These calculated values have been blurred a little, so none is exact.

Evaluating the segregation energy per defect for a Σ13(320) grain boundary in Mo with S in hole 1 and its roomy atom taken out and S for its tight atom with approximate DFT-r2SCAN gives about -2.7 eV.
Within approximate DFT-r2SCAN, the lowest obtained energy ΔE$_{min}$ at 5.45 Å defect spacing and charge -1, measured from the closest-pair configuration for the Ga–C complex (Ga$_{\mathrm{Si}}$–C$_{\mathrm{Si}}$) in Si-I comes to about 0.52 eV.
Q: What is the approximate DFT-r2SCAN free energy of grain boundary segregation for tantalum in ruthenium at 850 K? A: -0.37 eV.
In the approximate DFT-r2SCAN description of Ga substituting for Ge or Si at the Si/Si$_{0.75}$Ge$_{0.25}$(001) interface (1.66 × 10¹⁴ atoms per square centimeter) (remark: the alloy is an ordered stand-in), the relative energy (Si-site substitution in the 6th Si$_{0.75}$Ge$_{0.25}$ atomic layer vs. main interfacial site) is about -0.1 eV.
Evaluating the association energy (Fermi energy at the conduction band edge, positive = bound) for the vacancy–C complex (V$_{\mathrm{S}}$–C$_{\mathrm{S}}$) in 2H-MoS$_{2}$ with approximate DFT-HSE06 gives about 0.33 eV.
As for Fm$\bar{3}$m Rh$_{2}$P(100) on a P2$_{1}$/c Ba$_{2}$Bi$_{2}$O$_{5}$(100) substrate (remark: this method failed a lab check: work of separation), the work of separation W$_{sep}$ with approximate r2SCAN+rVV10 comes out at about 0.6 J/m2.
System: a crystalline MoWC$_{2}$/a-HfO$_{2}$ stack, interfacial oxygen 2 nm⁻² (remark: a learned potential made the glass); functional: approximate DFT-r2SCAN; ideal work of separation with unrelaxed surfaces: 2.39 J/m2.
The table lists the approximate HSE06 with spin–orbit coupling CBM of the second layer relative to the first layer for the interface of AlGaSb (Al fraction 0.3125) with InAs, strained to AlP$_{0.1875}$Sb$_{0.8125}$ (110) as about -1.0 eV.
For the (+6/+4) defect level above the top of the valence band of the vacancy–S complex (V$_{\mathrm{O}}$–S$_{\mathrm{O}}$) in baddeleyite-type HfO$_{2}$ (remark: S_O–v_O(+6) is lower with its parts further apart; S_O–v_O(+6) has rearranged away from the named sites; S_O–v_O(+6) may not be converged; the host may rearrange around S_O–v_O(+6); a level of S_O–v_O may be missing), approximate DFT-r2SCAN yields about 0.2 eV.
With exchange and correlation described by approximate HSE06 with spin–orbit coupling, the CBM of the second layer relative to the first layer for the interface of InGaSb (In fraction 0.5625) with InAlSb (In fraction 0.875), strained to InAs$_{0.3125}$Sb$_{0.6875}$ (001) is about 0.23 eV.
Approximate DFT-HSE06 | the H–N complex (H$_{\mathrm{i}}$–N$_{\mathrm{Te}}$) in cubic ZnTe (F$\bar{4}$3m) | association energy (N$_{\mathrm{Te}}$[-1] + H$_{\mathrm{i}}$[+1] -> (N$_{\mathrm{Te}}$–H$_{\mathrm{i}}$)[0], positive = bound) | 2.4 eV
Within the approximate DFT-r2SCAN approximation, the formation energy ΔE$_{f}$ per vacancy for Au-vacancy-assisted migration of Au-site Mn in fcc Au takes the value 0.4 eV.
Method: approximate DFT-HSE06; property: impurity segregation energy (interface minus bulk Si$_{0.75}$Ge$_{0.25}$); structure: Br_i at the Si$_{0.75}$Ge$_{0.25}$/Si(110) heterointerface (1.19 × 10¹⁴ atoms per square centimeter) (remark: another sort of site lies lower; the alloy is an ordered stand-in); value: -0.09 eV.
If approximate r2SCAN with HSE06 band edges is used for a crystalline TaN/a-Al$_{2}$O$_{3}$ stack, interfacial oxygen 2 nm⁻² (remark: a learned potential made the glass; doubtful), the resulting p-SBH is 3.4 eV.
In the case of the interface of CaSnO$_{3}$ with Ba$_{0.5}$Sr$_{0.5}$TiO$_{3}$, strained to CaSnO$_{3}$ (001), the VBM of the first layer relative to the second layer from approximate dielectric-dependent hybrid with spin–orbit coupling is about -1.15 eV.
